# Estimates from a network trained on simulations (not first-principles results)

With an ML model of the study of adsorption in HSE06+D4 (starting from r2SCAN's structures), we obtain for the Bi1 Nb1 O4(0 0 1) surface [I4$_1$/a] a ΔE$_{ads}$(H$_2$O) at the HSE06-D4 level of -0.78 eV.